Estimated by a model fitted to DFT

Within surrogate r2SCAN+rVV10, P63/mmc PtSb(10-11) on Fm-3m ZrN(100) is found to have a work of interfacial separation of 2.2 J m-2.
copper disulfide (110) [Pa-3] grown on alumina(01-12) [R-3c] was studied in surrogate r2SCAN+rVV10 (remark: this method failed a lab check: work of separation), where its work of interfacial separation equals 0.6 J m-2.
Within surrogate r2SCAN+rVV10, fluorite-structured nickel disilicide (110) with a CuPd(110) overlayer (remark: this method has passed no lab check, and failed one on pairs that react) is found to have a work of separation (WoS) of 3.7 J m-2.
TmAu(111) [Pm-3m] grown on KSnAs(10-10) [P63mc] was studied in surrogate r2SCAN+rVV10 (remark: this method failed a lab check: work of separation), where its work of interfacial separation equals 1.5 J m-2.
Fm-3m K2Te(110) on I-42m Cu2CdSnS4(001) was studied in surrogate r2SCAN+rVV10, where its work of interfacial separation equals 0.6 J m-2.
HgIn(01-12) [R-3m] grown on ditantalum nitride (11-2-1) [P-31m] was studied in surrogate r2SCAN+rVV10, where its work of interfacial separation equals 2.2 J m-2.
palladium diantimonide (100) [Pa-3] grown on platinum diselenide (0001) [P-3m1] was studied in surrogate r2SCAN+rVV10, where its work of interfacial separation equals 0.4 J m-2.
Within surrogate r2SCAN+rVV10, Ca4P2O(001) [I4/mmm] grown on calcium sulfate (010) [Cmcm] is found to have a work of interfacial separation of 0.4 J m-2.
SrMg2N2(10-11) [P-3m1] grown on titanium dioxide (101) [P42/mnm] was studied in surrogate r2SCAN+rVV10, where its work of interfacial separation equals 1.7 J m-2.
Pm-3n Nb3Ge(111) on Fm-3m CoSi2(111) was studied in surrogate r2SCAN+rVV10, where its work of interfacial separation equals 4.1 J m-2.
Within surrogate r2SCAN+rVV10, radium(110) [Im-3m] grown on lutetium phosphate (100) [I41/amd] (remark: this method failed a lab check: work of separation) is found to have a work of interfacial separation of 0.6 J m-2.
Within surrogate r2SCAN+rVV10, Pm-3m MgAu(111) on Pnma Sb2S3(100) (remark: this method failed a lab check: work of separation) is found to have a work of interfacial separation of 1.2 J m-2.
ZrIr3(111) [Pm-3m] grown on vanadium aluminum carbide (0001) [P63/mmc] was studied in surrogate r2SCAN+rVV10, where its work of interfacial separation equals 6.4 J m-2.
Within surrogate r2SCAN+rVV10, Co2AlSi2(01-11) [P-3m1] grown on SrTl(110) [Pm-3m] is found to have a work of interfacial separation of 1.9 J m-2.
Within surrogate r2SCAN+rVV10, Fm-3m Al(100) on I4/mmm In(101) is found to have a work of interfacial separation of 1.3 J m-2.
Within surrogate r2SCAN+rVV10, TiW(110) [Fd-3m] [bcc (110)] grown on La2BiO2(103) [I4/mmm] is found to have a work of interfacial separation of 2.1 J m-2.
Within surrogate r2SCAN+rVV10, yttrium disilicide (10-11) [P6/mmm] grown on SRO(100) [Pnma] is found to have a work of interfacial separation of 2.2 J m-2.
P21/c SrBiO3(010) on P63/mmc MoTe2(0001) was studied in surrogate r2SCAN+rVV10, where its work of interfacial separation equals 0.4 J m-2.
Within surrogate r2SCAN+rVV10, bismuth(01-12) [R-3m] grown on technetium(10-11) [P63/mmc] is found to have a work of interfacial separation of 2.7 J m-2.
Within surrogate r2SCAN+rVV10, niobium nitride (10-11) [P-6m2] grown on yttrium disilicide (11-20) [P6/mmm] is found to have a work of interfacial separation of 2.8 J m-2.
Within surrogate r2SCAN+rVV10, Zr2Se(110) [Pnnm] grown on Hf3Ge2(100) [P4/mbm] is found to have a work of interfacial separation of 3.5 J m-2.
Within surrogate r2SCAN+rVV10, sodium bromide (110) [Fm-3m] grown on Sr2In2O5(100) [Ima2] is found to have a work of interfacial separation of 0.7 J m-2.
Within surrogate r2SCAN+rVV10, Fm-3m Ag(111) on F-43m BAs(110) (remark: this method failed a lab check: work of separation) is found to have a work of interfacial separation of 1.3 J m-2.
Within surrogate r2SCAN+rVV10, barium magnesium niobate (01-11) [P-3m1] grown on cobalt(II) fluoride (100) [P42/mnm] is found to have a work of interfacial separation of 0.8 J m-2.